{"compound": "CaAmV₂O₈", "space_group": "I-4m2", "method": "ML-DFT-r2SCAN", "enthalpy of formation [eV per atom]": -2.91}
{"compound": "FrRbAl₂Si₆O₁₆", "space_group": "R-3", "method": "ML-DFT-r2SCAN", "enthalpy of formation [eV per atom]": -3.01}
{"compound": "Mg₂₁Zr₈TiCu₁₄", "space_group": "P6₃/mmc", "method": "ML-DFT-r2SCAN", "enthalpy of formation [eV per atom]": -0.08}
{"compound": "Mg₉Zr₆In₆H₁₂N₄", "space_group": "C2/c", "method": "ML-DFT-r2SCAN", "enthalpy of formation [eV per atom]": -0.63}